formula  symmetry  system  functional  result
Hf4GeAs  P4/mcc  (001) surface  ML-r2SCAN  work function 4.30 eV
CuV13Mo14O77  P1, #1  -  ML-r2SCAN+rVV10  hole mass 10.8 m_e